Estimates for ideal, clean interfaces

ML-estimated r2SCAN+rVV10 predicts that tetragonal W5Si3(110) on top of orthorhombic Si2CN4(100) (remark: this method failed a lab check: work of separation) has a work of separation of 2.44 J m-2. ML-estimated r2SCAN+rVV10 gives cubic CdTe(100) on top of cubic SrS(100) a work of separation of 0.43 J m-2. ML-estimated r2SCAN+rVV10 gives fcc Rh(100) on top of tetragonal NbP(001) a work of separation of 5.29 J m-2. ML-estimated r2SCAN+rVV10 gives orthorhombic RuSb2(110) on top of perovskite GdScO3(100) a work of separation of 0.69 J m-2. ML-estimated r2SCAN+rVV10 predicts that hexagonal Ni3N(0001) on top of orthorhombic MoO3(100) (remark: this method failed a lab check: work of separation) has a work of separation of 1.43 J m-2. ML-estimated r2SCAN+rVV10 gives rock-salt ThSe(100) on top of CaFe2O4-type SrIn2O4(001) (remark: this method failed a lab check: work of separation) a work of separation of 1.99 J m-2. ML-estimated r2SCAN+rVV10 gives Pt(001) on top of rock salt-type TiC(001) (remark: this method has passed no lab check, and failed one on pairs that react) a work of separation of 3.38 J m-2. ML-estimated r2SCAN+rVV10 gives Cmcm BaZnOS(010) on R-3m B6As(01-12) a work of separation of 1.01 J m-2.